Surrogate-model predictions

Q: What does ML-predicted r2SCAN+rVV10 give for Sr<sub>4</sub>P<sub>2</sub>O(110) with a PbSe(110) overlayer?
A: The interface separation energy is 0.8 J/m2.

Q: What does ML-predicted r2SCAN+rVV10 give for CoB(001) with a LaMg<sub>2</sub>(111) overlayer?
A: The interface separation energy is 3.8 J/m2.